Crystal & Symmetry & Case & Theory & Remark & Result \\
\hline
boron arsenide & F$\bar{4}$3m, No. 216 & B$_{As}$ defect & ML-hybrid DFT (HSE06) & further charges may be stable & (-/0) charge transition level above the VBM 0.26 eV \\
amorphous Ga$_{0.12}$Al$_{0.06}$Ge$_{0.35}$Se$_{0.47}$ & - & - & an ML model of a learned potential & - & specific mass 4.61 g/cm³ \\
amorphous 27.4Al2O3·26.5Ta2O5·17.1Nb2O5·29.1HfO2 & - & - & ML-r2SCAN+rVV10 & a learned potential made the glass & gravimetric density 6.12 g/cm³ \\
Ca2SnO4 & Pbam & - & ML-r2SCAN, without spin-orbit coupling, averaged at 300 K, over all directions & - & average hole effective mass 3.23 m_0 \\
Ge5Te4Se & Imm2 & (010) surface & ML-RPBE & - & DFT (RPBE) adsorption energy for H* 0.88 eV \\
a-HfSiO$_4$–FeSi$_3$ interface & - & - & ML-DFT (r2SCAN) & a learned potential made the glass & work of separation with slabs frozen at the interface geometry 0.75 J/m^2 \\
Rh(001)/lithium metasilicate-type Li$_2$SiO$_3$(100) interface & - & - & ML-r2SCAN+rVV10 with HSE06 band edges & - & E$_c$ − E$_F$ at the interface 3.35 eV \\
zinc-blende mercury telluride & - & Te vacancy diffusion, path: the easiest & ML-r2SCAN+rVV10 on a learned potential's paths & - & migration energy barrier 0.94 eV \\
ZnIn$_3$ & P6$_3$/mmc, No. 194 & - & ML-DFT (r2SCAN) & - & average linear thermal expansivity at T = 300 K 24.5 ×10⁻⁶ K⁻¹ \\
CdS$_{0.9375}$Te$_{0.0625}$/InSb heterostructure on a (001) GaSb substrate & - & - & ML-HSE06 with spin–orbit coupling & this method failed a lab check & conduction band lineup (InSb measured from CdS$_{0.9375}$Te$_{0.0625}$) 0.33 eV \\
ZnCd$_3$Ag$_8$Ge$_4$Te$_8$Se$_8$ & C2, No. 5 & - & ML-G0W0 with spin-orbit coupling & - & predicted E$_{gap}$ 0.73 eV \\
Er$_5$Ga$_3$–4H-SiC(0001) interface & - & - & ML-r2SCAN with HSE06 band edges & this method failed a lab check; 4f levels left out & E$_c$ − E$_F$ at the interface 1.09 eV \\
V$_3$AsP$_2$O$_{12}$ & Cmcm, No. 63 & - & ML-DFT (r2SCAN) & - & E$_f$ -2.31 eV/atom \\
Ag$_3$SbTe$_4$ & Pmn2$_1$, No. 31 & - & ML-hybrid DFT (HSE06) & - & predicted E$_{gap}$ 0.36 eV \\
amorphous Sr0.6Hf0.4S1.4 on GaN & - & - & ML-r2SCAN with hybrid band edges & a learned potential made the glass; this method failed a lab check & electron barrier height 1.29 eV \\
orthorhombic Sr$_3$GeO(100)/orthorhombic Ba$_5$Sb$_4$(001) stack & - & - & ML-r2SCAN+rVV10 & this method failed a lab check & work of separation per unit area 0.99 J/m^2 \\
amorphous Pr0.6Ti0.4Se1.46N0.16 on GaN & - & - & ML-r2SCAN with hybrid band edges & a learned potential made the glass; this method failed a lab check; 4f levels left out & electron barrier height 0.76 eV \\
Al$_3$ThC$_3$ & P6$_3$/mmc, No. 194 & - & ML-DFT (r2SCAN) & - & E$_f$ -0.32 eV/atom \\
Sn$_8$Mn$_9$U$_6$Sc$_4$Hf$_3$ & P3, No. 143 & - & ML-hybrid DFT (HSE06) & - & predicted E$_{gap}$ 0.00 eV \\
graphite/ML ZrS$_3$ junction & - & - & ML-r2SCAN+rVV10 & - & unrelaxed interfacial cleavage energy 0.32 J/m^2 \\
Rb2AgAs2(SeH)Se3 & P21 & - & ML-DFT (r2SCAN) & - & predicted E$_{gap}$ 1.70 eV \\
Si7Fe7F34 & P-1 & - & ML-r2SCAN+U & - & predicted E$_{gap}$ 2.22 eV \\
Al$_2$Cu$_2$Te$_3$S & C2, No. 5 & Si$_{Al}$ defect & ML-r2SCAN+rVV10 with HSE06 band edges & further charges may be stable & (0/+) charge transition level above the VBM 1.36 eV \\
TiZn$_4$O$_5$ & P$\bar{1}$, No. 2 & - & ML-r2SCAN+U & - & E$_f$ -1.96 eV/atom \\